ML estimates for real and hypothetical materials (not simulated directly):

With ML-r2SCAN+rVV10 with HSE06 band edges, we obtain for Clᵢ in KPb₂NpCl₈ (P2/m) (remark: further charges may be stable) an acceptor ionization energy (-/0) of 1.02 eV. With ML-r2SCAN with HSE06 band edges, we obtain for V_S in Ge₆Te₆S (I4̄) (remark: further charges may be stable) an acceptor ionization energy (-/0) of 0.22 eV. With ML-r2SCAN with HSE06 band edges, we obtain for O_As in RhSbAs (P2₁/c) (remark: further charges may be stable) an acceptor ionization energy (-/0) of 0.24 eV. With ML-r2SCAN+rVV10 with HSE06 band edges, we obtain for Sb on Se's site in Bi2Al2Te3Se (P1) (remark: further charges may be stable) an acceptor ionization energy (-/0) of 0.17 eV. With ML-r2SCAN+rVV10 with HSE06 band edges, we obtain for Fe on Be's site in BeGeAs2 (P41212) (remark: further charges may be stable) an acceptor ionization energy (-/0) of 0.94 eV. Calculations on V_K in KZnAs (P6̄m2) with ML-HSE06 hybrid DFT (remark: further charges may be stable) yield an acceptor ionization energy (-/0) of 0.01 eV. Calculations on N on Se's site in Cu2MgSiSe3S (Cm) with ML-HSE06 hybrid DFT (remark: further charges may be stable) yield an acceptor ionization energy (-/0) of 0.43 eV. Calculations on N_S in Na₂BeSnP₄S₉ (P1̄) with ML-r2SCAN with HSE06 band edges (remark: further charges may be stable) yield an acceptor ionization energy (-/0) of 0.60 eV. With ML-DD-RSH-CAM, we obtain for S_Si in SiS₂ (P4₂/nmc) (remark: further charges may be stable) an acceptor ionization energy (-/0) of 1.74 eV. With ML-HSE06 hybrid DFT, we obtain for P_S in HfS₃ (Cmcm) (remark: further charges may be stable) an acceptor ionization energy (-/0) of 1.16 eV. Calculations on Ni_Bi in BaBi₂O₄ (C2/m) with ML-r2SCAN+rVV10 with HSE06 band edges (remark: further charges may be stable) yield an acceptor ionization energy (-/0) of 2.07 eV. Calculations on Ni_Mg in MgCdTe₂ (R3m) with ML-HSE06 hybrid DFT (remark: further charges may be stable) yield an acceptor ionization energy (-/0) of 1.41 eV.